Approximate values: calculated results with some random noise added.

For diffusion of interstitial P in orthorhombic yttrium(III) fluoride (q=-1), we find the approximate r2SCAN three-dimensional diffusion barrier (upper limit) to be about 1.5 eV.
In approximate r2SCAN, the three-dimensional diffusion barrier (upper limit) associated with B migration by the interstitial mechanism in GaN (P63mc, wurtzite, charge +3) is 2.60 eV.
Modelling diffusion of interstitial In in zircon-type hafnium(IV) silicate (q=+1) with approximate r2SCAN, one finds that the three-dimensional diffusion barrier (upper limit) is about 1.5 eV.
If you need the three-dimensional diffusion barrier (upper limit) for diffusion of interstitial S in θ-aluminum(III) oxide (q=-2), approximate r2SCAN gives about 3.87 eV.
In approximate r2SCAN, the activation barrier for migration along the (0 0 1) plane (upper bound) associated with Ni-vacancy-assisted migration of Ni-site Ge in orthorhombic nickel monosilicide is 2.48 eV.
